ML-r2SCAN+rVV10 predicts that the (010) surface of FeGa2S5 (Pnnm) has a surface energy of 0.31 J/m².
ML-r²SCAN gives the (010) V4TiTaW4N10 surface (P2/m) a surface energy of 2.29 J/m².